{"formula": "Sc2(CN2)3", "sg": "R-3c, #167", "case": "Cu in an interstitial position, in the growth that favours it most", "xc": "ML-r2SCAN with HSE06 band edges", "remark": "further charges may be stable", "defect formation energy with EF halfway between the VBM and CBM [eV]": 1.27}
{"formula": "aluminum nitride Al2N", "sg": "R-3m, #166", "case": "(10-17) surface plane", "xc": "ML-DFT-PBEsol", "electron work function [eV]": 3.77}
{"formula": "Be-In-Co-Os compound Be4In8CoOs2", "sg": "I4/mmm, #139", "xc": "ML-DFT-r2SCAN", "plasma frequency [eV]": 3.13}
{"formula": "Al2SiO5", "sg": "Cmc21", "case": "at 300 K", "xc": "ML-DFT-r2SCAN", "κ_lat without phonon-isotope scattering [W/m-K]": 13.6}
{"formula": "Al24RuB7N32", "sg": "P1, #1", "xc": "ML-DFT-r2SCAN", "predicted band gap [eV]": 0.94}
{"formula": "Pd dissolved in Ti at 800 K", "xc": "ML-DFT-r2SCAN", "free energy of grain boundary segregation [eV]": -0.32}
{"formula": "Cu2CdGeSe2S2", "sg": "Fmm2", "case": "Si on S's site, in the growth that favours it most", "xc": "ML-r2SCAN with HSE06 band edges", "remark": "further charges may be stable", "defect formation energy with EF halfway between the VBM and CBM [eV]": 3.01}
{"formula": "β-Ga1.25Al0.75O3/β-Al1.25In0.25Ga0.5O3 heterojunction on a (001) β-Al0.75In0.25GaO3 substrate", "xc": "an ML model of a dielectric-dependent hybrid with spin–orbit coupling", "remark": "this method failed a lab check", "Ev(first layer) - Ev(second layer) [eV]": 0.17}